Every entry in this file is a machine-learned estimate of what the listed functional would return, not a calculated or measured result. Some random noise has been added.

Turning to Nb(110) on delafossite-structured PtCoO₂(011̄2) with 1.4e15 atoms/cm² of boron where the two meet (remark: this method has passed no lab check, and failed one on pairs that react), the ML-r2SCAN+rVV10 relaxed separation work amounts to 2.5 J m-2.
Checked the ML-DFT (r2SCAN) relaxed work of separation for an interface holding 6.1e14 atoms/cm² of fluorine between Y(0001) and α-MoB-structured MoB(112) (remark: not checked against measurements) and got 2.8 J m-2.
For reference, the ML-hybrid DFT (HSE06) interstitial-to-cluster binding energy for the defect in diamond cubic Si (Fd-3m) made by adding interstitial niobium to a vacancy whose nearest neighbours include three As (remark: all defects neutral) is about 2.2 eV.
The ML-hybrid DFT (HSE06) value of the pair stabilization energy (energy saved by combining two neutral defects into a neutral complex) for one selenium atom in place of a host Mo atom as a nearest neighbour of sulfur substituting for Mo in MoTe₂ monolayer is 0.89 eV.
The segregation energy per dopant atom that ML-DFT (r2SCAN) assigns to an extra vanadium atom between lattice sites at the MnSi/SiGe(100) interface (remark: an idealized interface) is -2.5 eV.
In the case of the In(101)/Nb-terminated 211 MAX-structured Nb₂AlC(0001) interface after the addition of oxygen at an areal density of 2.7 nm^-2 (remark: this method has passed no lab check, and failed one on pairs that react), the relaxed separation energy per unit area from ML-r2SCAN+rVV10 is 2.2 J m-2.
The predicted segregation energy (best interface site versus semiconductor bulk, negative values favour pile-up) for the Zr_i defect at the buried interface of ScPt-covered SiGe(100) (remark: an idealized interface), using ML-DFT (r2SCAN), is about -1.0 eV.
ML-DFT (r2SCAN) | an interface holding 4.7 atoms/nm² of boron between Be(0001) and Ti-terminated aluminium diboride-structured TiB₂(0001) (remark: not checked against measurements) | relaxed separation work (lower of the values for leaving the impurity on the film or on the substrate) | about 3.9 J m-2
This section concerns the chromium–palladium complex (Cr_Ti–Pd_Ti) in rutile TiO2, whose binding energy (neutral pair from neutral constituents, energy cost of separating the pair) in ML-hybrid DFT (HSE06) is 1.18 eV.
Applied to an interstitial gold atom bound to the PV complex in germanium (Ge), ML-hybrid DFT (HSE06) gives the sequential binding energy (energy with which the preformed neutral cluster holds one further neutral interstitial) as 4.62 eV.
Estimated relaxed adhesion energy (work per area to split the interface, minimized over which surface keeps the impurity) for an overlayer of Mo(110) on ZrO₂(001) (tetragonal zirconia type) with 0.15 ML of sulfur at the buried interface (remark: not checked against measurements) (ML-DFT (r2SCAN)): 1.06 J m-2.
The ML-DFT (r2SCAN) number for the dopant segregation energy of an extra zirconium atom between lattice sites at the Ge(110) face beneath a layer of Rh (remark: an idealized interface) is about -3.15 eV.
Using ML-hybrid DFT (HSE06), we find that the association energy for neutral pair from neutral constituents (> 0 is attractive) for the As_Cd–V_Te complex in zinc-blende cadmium telluride (F-43m) is about 1.6 eV.
Estimated pairing energy (neutral pair from neutral constituents, > 0 is attractive) for the Y_Si-Na_Ge complex in zincblende Si0.5Ge0.5 (modeled as an ordered alloy) (ML-hybrid DFT (HSE06)): 2.9 eV.
Applied to the Pd(Si)–Re(Si) complex in zinc-blende SiGe (F-43m, ordered mixed crystal), ML-hybrid DFT (HSE06) gives the pairing energy for neutral pair from neutral constituents (energy cost of separating the pair) as 0.3 eV.
The value we adopt for the ML-hybrid DFT (HSE06) defect-pair binding energy (all species neutral, positive for attraction) of substitutional rhenium on the W site as a nearest neighbour of zirconium at a site normally held by W in WS₂ monolayer is 1.32 eV.
